Within ML-r2SCAN, Ti5Ge2Sb2 (space group Cmce, No. 64) is found to have a lowest plasma frequency of 1.50 eV.
SnZnRh (space group P1, No. 1) was studied in ML-r2SCAN, where its lowest plasma frequency equals 2.65 eV.